Y2NbO4(PO4) (space group I-4m2)
functional: ML-GW (G0W0@r2SCAN)
estimated band gap: 6.6 eV

scandium pyrogermanate (space group C2/m)
functional: ML-HSEsol
estimated band gap: 6.3 eV